Surrogate-model predictions

ML-r2SCAN+rVV10 predicts that Hf5Te4(110) deposited on Rh(111) has a work of separation per unit area of 2.74 J/m².
ML-r2SCAN+rVV10 predicts that Nb3Au(110) deposited on RbLaS2(10-14) (remark: this method failed a lab check: work of separation) has a work of separation per unit area of 1.29 J/m².
ML-r2SCAN+rVV10 predicts that CuAu(001) deposited on ZrN(100) has a work of separation per unit area of 2.44 J/m².
ML-r2SCAN+rVV10 predicts that P63/mmc Os(10-10) on R-3m Ba2NF(10-14) (remark: this method failed a lab check: work of separation) has a work of separation per unit area of 2.07 J/m².
ML-r2SCAN+rVV10 predicts that GaAs(100) deposited on InGaAs2(001) [zincblende (100)] has a work of separation per unit area of 1.93 J/m².
ML-r2SCAN+rVV10 predicts that P42/n Zr3Si(100) on Pm-3m ZrIr3(100) has a work of separation per unit area of 5.53 J/m².
ML-r2SCAN+rVV10 predicts that cubic TaN(100) deposited on AlF3(01-12) (remark: this method failed a lab check: work of separation) has a work of separation per unit area of 0.71 J/m².
ML-r2SCAN+rVV10 gives Fd-3m HfW2(110) on Cc Cu2GeS3(010) (remark: this method failed a lab check: work of separation) a work of separation per unit area of 3.75 J/m².
ML-r2SCAN+rVV10 predicts that AgMg(110)/MgB2(10−11) (remark: this method has passed no lab check, and failed one on pairs that react) has an interface separation energy of 1.81 J/m².
ML-r2SCAN+rVV10 predicts that Sb2Se3(101) deposited on RbNdSe2(10-11) has a work of separation per unit area of 0.45 J/m².
ML-r2SCAN+rVV10 predicts that FePt(100) deposited on Rb2ZnCl4(001) (remark: this method failed a lab check: work of separation) has a work of separation per unit area of 0.77 J/m².
ML-r2SCAN+rVV10 predicts that Co2MnGe(111) deposited on SiO2(001) (I-42d) (remark: this method failed a lab check: work of separation) has a work of separation per unit area of 2.15 J/m².